Surrogate-model predictions

compound & theory & remark & work of separation [J m⁻²] \\
\hline
film of NiSi (001) on MgAl2Se4 (0001) & surrogate r²SCAN+rVV10 & this method failed a lab check: work of separation & 0.34 \\
film of Sr3Sn2O7 (100) on ZnGeAs2 (100) & surrogate r²SCAN+rVV10 & - & 0.96 \\
film of TiS2 (0001) on ScCl3 (0001) & surrogate r²SCAN+rVV10 & - & 0.21 \\
P2/c YTaO4(001) on Fm-3m Cs2PbCl6(100) & surrogate r²SCAN+rVV10 & - & 0.37 \\
Zn(0001) on BaWO4(001) (scheelite structure) & surrogate r²SCAN+rVV10 & this method failed a lab check: a work of adhesion's change between two substrates & 0.34 \\
film of Hf3Al3C5 (0001) on La2Pd2O5 (110) & surrogate r²SCAN+rVV10 & this method failed a lab check: work of separation & 2.94 \\
film of NiB (010) on CdGeAs2 (100) & surrogate r²SCAN+rVV10 & this method failed a lab check: work of separation & 1.41 \\
film of Ag (110) on GaAsO4 (01-12) & surrogate r²SCAN+rVV10 & this method failed a lab check: work of separation & 0.96 \\
Cmce Ga(001) on Fd-3m Ge(111) & surrogate r²SCAN+rVV10 & this method failed a lab check: work of separation & 1.51 \\
film of Tc (10-10) on Na (110) & surrogate r²SCAN+rVV10 & - & 1.52 \\
film of Zr2Si (101) on TbAs (100) & surrogate r²SCAN+rVV10 & - & 1.93 \\
film of Mg3Sb2 (0001) on ZnSe (110) & surrogate r²SCAN+rVV10 & - & 0.71 \\
Fm-3m CaF2(110) on Fm-3m Rb2Se(110) & surrogate r²SCAN+rVV10 & - & 0.67 \\
film of TaSi2 (0001) on YN (100) & surrogate r²SCAN+rVV10 & this method failed a lab check: work of separation & 1.8 \\
film of AlSb (100) on TmNiSb (100) & surrogate r²SCAN+rVV10 & - & 2.18 \\
film of LiTl (100) on cubic BN (100) & surrogate r²SCAN+rVV10 & this method failed a lab check: work of separation & 2.15 \\
Pnma Pt2Ge3(100) on P-31m InSiTe3(0001) & surrogate r²SCAN+rVV10 & this method failed a lab check: work of separation & 1.05 \\
film of Ti2O3 (0001) on Li2Te (111) & surrogate r²SCAN+rVV10 & this method failed a lab check: work of separation & 0.41 \\
P42/mnm MoO2(100) on P4/nmm CuMnAs(100) & surrogate r²SCAN+rVV10 & - & 1.3 \\
P63/mmc C(0001) on Fm-3m LiCl(100) & surrogate r²SCAN+rVV10 & this method failed a lab check: work of separation & 0.23 \\
Pmn21 Cu2HgSiSe4(010) on R-3m KErTe2(0001) & surrogate r²SCAN+rVV10 & - & 0.26 \\
film of VTc (110) on SmRh (110) & surrogate r²SCAN+rVV10 & - & 3.63 \\
film of V2C (110) on Ni2Si (001) & surrogate r²SCAN+rVV10 & - & 5.37 \\
film of Ta2C (10-10) on MgSiN2 (100) & surrogate r²SCAN+rVV10 & this method failed a lab check: work of separation & 4.03 \\